Surrogate-model predictions for possibly hypothetical materials (not calculations).

Calculations on the largely disordered AgPb/a-HfO₂ interface with ML-r²SCAN (remark: a learned potential made the glass; this method failed a lab check) yield an effective work function (EWF) of 4.08 eV.